Estimates for ideal, clean interfaces

Pd(111) with a ScSb(100) overlayer by ML-r²SCAN+rVV10 => work of separation 2.9 J m⁻²